According to ML-HSE06, a (100)-oriented surface of AuAlN$_2$ (Pna2$_1$) (from the bulk band edges) has an ionisation energy of 6.0 eV.
According to ML-r2SCAN, a (001)-oriented surface of Zr$_3$Cd$_5$Ge$_2$P$_{10}$O$_{40}$ (P42$_1$2) (from the bulk band edges) has an ionisation energy of 7.6 eV.